Learned estimates of DFT results for possibly hypothetical materials (not calculations)

Sr2Al2CuGe3O12 (Pmmn) / ML-hybrid DFT (HSE06) / electronic part of the relative permittivity (εel) 2.95